Estimated by a model fitted to DFT

* hexagonal lanthana, V$_{O}$–Cl$_{i}$: ML-HSE E$_{bind}$ (V$_{O}$ (q = +2) + Cl$_{i}$ (q = -1) ⇌ (V$_{O}$–Cl$_{i}$) (q = +1), positive means attraction) 1.57 eV
* ZnSe [F-43m], C migration by the interstitial mechanism, zinc-blende, charge +2: ML-predicted r²SCAN migration barrier 0.88 eV
* 4H-silicon carbide [P6$_{3}$mc], Mg$_{Si}$–Ti$_{C}$: surrogate HSE E$_{bind}$ (Mg$_{Si}$ (q = -2) + Ti$_{C}$ (q = 0) ⇌ (Mg$_{Si}$–Ti$_{C}$) (q = -2), positive means attraction) 0.21 eV
* zinc telluride [F$\bar{4}$3m], Al$_{Zn}$–Re$_{Zn}$: surrogate HSE E$_{bind}$ (Al$_{Zn}$ (q = +1) + Re$_{Zn}$ (q = -1) ⇌ (Al$_{Zn}$–Re$_{Zn}$) (q = 0), positive means attraction) 0.41 eV
* w-aluminum nitride, As on the N site paired with vanadium in an interstitial position: surrogate HSE E$_{bind}$ (As$_{N}$ (q = 0) + vanadium$_{i}$ (q = +1) ⇌ (As$_{N}$–vanadium$_{i}$) (q = +1), positive means attraction) 0.58 eV
* h-boron nitride, Si$_{B}$–Fe$_{i}$: surrogate HSE E$_{bind}$ (Si$_{B}$ (q = 0) + Fe$_{i}$ (q = +1) ⇌ (Si$_{B}$–Fe$_{i}$) (q = +1), positive means attraction) 0.99 eV
* theta-aluminum oxide [C2/m], H$_{i}$–O$_{i}$: estimated HSE E$_{bind}$ (H$_{i}$ (q = +1) + O$_{i}$ (q = -2) ⇌ (H$_{i}$–O$_{i}$) (q = -1), positive means attraction) 2.15 eV
* rhombohedral perovskite LAO, Ba$_{La}$–Be$_{La}$: ML-HSE E$_{bind}$ (Ba$_{La}$ (q = -1) + Be$_{La}$ (q = +1) ⇌ (Ba$_{La}$–Be$_{La}$) (q = 0), positive means attraction) 0.87 eV
* zincblende zinc sulphide, Mo$_{Zn}$–N$_{S}$: estimated HSE E$_{bind}$ (Fermi level at the valence band maximum, positive means attraction) 1.41 eV
* wurtzite ZnO [P63mc], Ga on Zn's site next to Sn on Zn's site: estimated HSE E$_{bind}$ (Ga$_{Zn}$ (q = +1) + Sn$_{Zn}$ (q = +1) + e⁻ ⇌ (Ga$_{Zn}$–Sn$_{Zn}$) (q = +1), positive means attraction) -0.05 eV
* monoclinic hafnia [P2$_{1}$/c], Sr$_{Hf}$–Te$_{O}$: ML-HSE E$_{bind}$ (neutral defects, positive means attraction) 3.52 eV
* monoclinic zirconium dioxide, Nb$_{Zr}$–Se$_{O}$: surrogate HSE E$_{bind}$ (Fermi level in the middle of the gap, positive means attraction) 0.27 eV